Machine-learning estimates, not calculations

{"formula": "wurtzite ZnO", "case": "diffusion of O-site Se via O vacancies, q = 0", "xc": "surrogate DFT (r2SCAN)", "migration barrier [eV]": 2.81}